ML-r2SCAN meta-GGA predicts that Mg₂Pt₂Al₃ (space group C2/m) has a transverse sound speed of 2.85 km/s.
ML-r2SCAN meta-GGA predicts that V₂AgSc₅ (space group P3m1) has a transverse sound speed of 2.73 km/s.
ML-r2SCAN meta-GGA predicts that Y8Mo5Ta (space group I-4) has a transverse sound speed of 2.11 km/s.
ML-r2SCAN+rVV10 gives S6Si2SbSe3 (space group C2/m) a transverse sound speed of 1.72 km/s.
ML-r2SCAN meta-GGA gives Rh4Pd2Sn2B (space group I4/mmm) a transverse sound speed of 2.46 km/s.
ML-r2SCAN meta-GGA gives Rh8Ni3 (space group C2/m) a transverse sound speed of 3.37 km/s.
ML-r2SCAN meta-GGA predicts that Be₄Co₂IrPd₂ (space group Ama2) has a transverse sound speed of 3.14 km/s.
ML-r2SCAN meta-GGA predicts that CaSn(CN₂)₂ (space group Pbca) has a transverse sound speed of 2.57 km/s.
ML-r2SCAN meta-GGA gives Zr₄Mn₂Ga₅SnP (space group P3m1) a transverse sound speed of 3.16 km/s.
ML-r2SCAN meta-GGA predicts that Sr2Zr5SiO14 (space group C2/m) has a transverse sound speed of 3.26 km/s.
ML-r2SCAN meta-GGA gives Mn₃Al₆Fe₃Ir₄ (space group P3̄1c) a transverse sound speed of 2.83 km/s.
ML-r2SCAN meta-GGA predicts that Ru4Ag3 (space group R-3) has a transverse sound speed of 2.39 km/s.